ScMgIn (P-62m)
functional: ML-DFT-r2SCAN
predicted band gap: 0.00 eV

Ba₂Sr₂SeS₃ (I4/mmm)
functional: ML-r²SCAN+rVV10
modulus of rigidity: 29.3 GPa

MgSc₂Se₄ (Fd-3m), Mg_Sc center, in the growth limit that most favours this defect
functional: ML-r²SCAN with HSE06 band edges
remark: further charges may be stable
E_form (EF at midgap): 0.32 eV

Fd-3m MgAl2O4(100) on Pn-3m SiC2N4(111)
functional: ML-r²SCAN+rVV10 with HSE06 band edges
valence band offset of MgAl₂O₄ with respect to SiC₂N₄: -1.39 eV

CrSb2H3O6 (Fmm2)
functional: ML-r²SCAN+U
valence-band hole effective mass: 3.5 m₀

Ni₂O₃ (C2/m)
functional: ML-PBEsol+U
clamped-ion dielectric permittivity ε(∞): 11.0

amorphous La₀.₉Sc₀.₁O₁.₅/Ge interface
functional: ML-r²SCAN with hybrid band edges
remark: a learned potential made the glass; this method failed a lab check
conduction band offset (CBO, La₀.₉Sc₀.₁O₁.₅ relative to Ge): 2.77 eV

ISbTe (Pnma), (010) surface
functional: ML-DFT-r2SCAN
valence band maximum below the vacuum level: 5.55 eV